Estimated by a model fitted to DFT

* monoclinic HfO2, complex of In substituting for Hf and a N interstitial: surrogate HSE06 binding energy (attraction positive) for In_Hf(-1) + N_i(-1) → In_Hf–N_i(-2) -0.11 eV
* cubic GaP, F on the P site next to substitutional Te on the P sublattice: ML-HSE06 neutral-state association energy 1.21 eV
* β-SiC, substitutional Al on the Si sublattice next to an extra, interstitial F atom: ML-estimated HSE06 binding energy (positive if they attract) (between neutral defects) 2.42 eV
* Si, Br substitutional paired with the vanadium interstitial: surrogate HSE06 association energy for Br$_{\mathrm{Si}}$[+1] + vanadium$_{\mathrm{i}}$[+1] -> (Br$_{\mathrm{Si}}$–vanadium$_{\mathrm{i}}$)[+2] (positive if bound) 0.78 eV
* c-BN, Ca_B substitution paired with Mg on the B site: estimated HSE06 binding energy of the neutral pair 1.4 eV
* bulk 2H-WS2, Si at a W site next to Ti on the W site: ML-predicted HSE06 binding energy for Si_W(-1) + Ti_W(-1) → Si_W–Ti_W(-2) -0.07 eV
* rock-salt MgO, Re substituting for Mg paired with a Fe atom at an interstitial site: estimated HSE06 reaction energy gain for Re_Mg(+1) + Fe_i(+1) → Re_Mg–Fe_i(+2) -0.01 eV
* hexagonal GaN, O on N's site next to interstitial Cu: ML-predicted HSE06 energy lowering upon pairing, O_N(+1) + Cu_i(+1) → O_N–Cu_i(+2) -0.47 eV
* beta-Ga2O3, nearest-neighbour configuration of an extra O atom between lattice sites and the Lu-on-Ga substitution: ML-predicted HSE06 binding energy (positive if they attract) (Lu_Ga(0) + O_i(-2) → Lu_Ga–O_i(-2)) 1.01 eV
* α-SnO, C on O's site next to C on O's site: surrogate HSE06 energy released by the reaction C_O(0) + C_O(0) → C_O–C_O(0) 1.34 eV
* α-Al2O3, complex of Fe in place of one Al atom and a Be atom at an interstitial site: ML-predicted HSE06 binding energy for all-neutral constituents 3.21 eV
* ceria (CeO2) (Fm-3m), barium at a cerium site paired with sodium replacing a cerium atom: estimated HSE06 binding energy of the pair in charge state -3 0.59 eV